According to ML-r²SCAN on a learned potential's paths, Al migration by the vacancy mechanism in ScTi2Al4 (space group I4/mmm) (path: the easiest) has a diffusion energy barrier of 0.74 eV.
According to ML-r²SCAN on a learned potential's paths, S_i diffusion in IrBiS (space group Pca2_1, #29) (path: the easiest) has a diffusion energy barrier of 1.03 eV.
According to ML-r²SCAN+U on a learned potential's paths, Si vacancy (Vac_Si) diffusion in MnLi4Si2O7 (space group Cc, #9) (ion charge: 2, path: the easiest) has a diffusion energy barrier of 2.00 eV.
At the ML-r²SCAN+rVV10 on a learned potential's paths level, Te vacancy (Vac_Te) diffusion in Rh3Te4 (space group R-3m, #166) (path: the easiest) shows a diffusion energy barrier of 1.58 eV.
According to ML-r²SCAN on a learned potential's paths, Cr vacancy (Vac_Cr) diffusion in Hf3CrTe8 (space group R-3m, #166) (path: the easiest) has a diffusion energy barrier of 1.48 eV.
According to ML-r²SCAN+rVV10 on a learned potential's paths, Te_i diffusion in ZrSr2Te4 (space group I4/mmm, #139) (path: the easiest) has a diffusion energy barrier of 0.35 eV.
According to ML-r²SCAN on a learned potential's paths, Te migration by the vacancy mechanism in TiTe (space group P-6m2) (path: the easiest) has a diffusion energy barrier of 2.26 eV.
According to ML-HSE06 on a learned potential's paths, B_i diffusion in TmB3O6 (space group Ibam, #72) (ion charge: 3, path: the easiest) has a diffusion energy barrier of 0.92 eV.